The numbers that follow are not calculations or measurements: all are machine-learned estimates of what the specified method would give. Some random noise has been added.

Here the binding energy (energy cost of separating the pair) for neutral pair from neutral constituents for the Cu$_\text{Sn}$–Co$_\text{i}$ complex in rutile SnO$_2$ (P4$_2$/mnm, no. 136) is given by estimated HSE06 as 3.9 eV.
Within the estimated HSE06 approximation, the binding energy (positive if they attract) (between neutral defects) for Mo replacing Zn neighboring S at an interstitial site in zinc-blende ZnSe takes the value 2.68 eV.
What does estimated HSE06 give for the binding energy (positive if they attract) (between neutral defects) of an interstitial Nb atom neighboring Ca replacing Zn (Nb_{i}–Ca_{Zn}) in cubic ZnTe? 0.09 eV.
Method: estimated HSE06; property: binding energy (energy released on pairing) for neutral defects; structure: a defect pair of a Sc interstitial defect and a C interstitial defect in AlN; value: 3.0 eV.
The entry for a vanadium interstitial paired with a zirconium interstitial in cubic diamond (carbon) records the estimated HSE06 pair binding energy for neutral defects (energy cost of separating the pair) as about 5.14 eV.
With the estimated HSE06 functional, the E_bind (energy released on pairing) for neutral pair from neutral constituents for the (S_O + Na_i) complex in hexagonal lanthanum oxide (P-3m1) works out to 0.21 eV.
In the estimated HSE06 description of a single Ag adatom as a nearest neighbour of substitutional O on the S site in single-layer WS₂, the pair stabilization energy (energy saved by combining two neutral defects into a neutral complex) is about 0.9 eV.
Next is bismuth substituting for oxygen paired with aluminum at an interstitial site in fluorite cerium(IV) oxide, where estimated HSE06 puts the complex binding energy (neutral defects, positive if bound) at 1.80 eV.
Estimated HSE06 predicts the association energy for neutral defects (positive means attraction) for Hf_{Zr}–Zn_{i} in tetragonal ZrSiO4 (I41/amd) to be about 0.90 eV.
With exchange and correlation described by estimated HSE06, the binding energy for neutral defects (positive if bound) for the V<sub>As</sub>-N<sub>As</sub> complex in CuAu-type InGaAs<sub>2</sub> (alloy with ordered site occupancy) is 0.8 eV.
Note that the estimated HSE06 Eb (neutral defects, isolated defects minus complex) for the hafnium-fluorine pair (Hf(i)–F(i)) in sinoite (Si2N2O) is about 5.6 eV.
